Properties predicted by machine learning for possibly hypothetical materials (not simulated directly):

ML-r2SCAN gives samarium oxyfluoride (No. 166) a hole Frohlich coupling of 6.
ML-r2SCAN+rVV10 gives Si<sub>4</sub>B<sub>30</sub>As<sub>4</sub>N (No. 2) a net moment of 0.00 μB/atom.
ML-r2SCAN + spin-orbit coupling predicts that Ra<sub>8</sub>Br<sub>3</sub>ClO<sub>4</sub>F<sub>4</sub> (No. 7) has a conduction spin splitting coefficient α of 0.069 eV Å.
ML-r2SCAN+U shifted to the HSE06 gap predicts that Fr3TiMo2F14 (Immm) has a refractive index at 589 nm of 1.6.
ML-r2SCAN gives ZrSn<sub>3</sub> (No. 221) a plasmonic quality −ε1/ε2 at 633 nm of 0.4.
ML-r2SCAN + spin-orbit coupling gives Nb<sub>3</sub>In<sub>20</sub>Te<sub>9</sub>O<sub>48</sub> (No. 230) a r2SCAN gap with the coupling of 0.4 eV.
ML-r2SCAN+rVV10 predicts that Ga<sub>2</sub>Cu<sub>2</sub>Se<sub>5</sub> (No. 55) has a net moment of 0.00 μB/atom.
ML-r2SCAN predicts that TeCuIn2 (Cmcm) has an absorption of a small sphere in water (400 to 700 nm) of 12 μm²/μm³.
ML-r2SCAN+rVV10 gives tetragonal Nb<sub>5</sub>Te<sub>4</sub>(110) on a cubic V<sub>3</sub>Sn(100) substrate a contact potential of 0.2 eV.
ML-r2SCAN predicts that Hf2CuZn16 (R3m) has a unscreened plasma energy of free electrons of 4.2 eV.
ML-r2SCAN gives Mg4Rh2GeSi (P-6m2) a reflectance (650 nm) of 55 %.
ML-r2SCAN predicts that LaMnRuAs<sub>2</sub> (No. 119) has a least unscreened plasma energy over polarisations of 2.1 eV.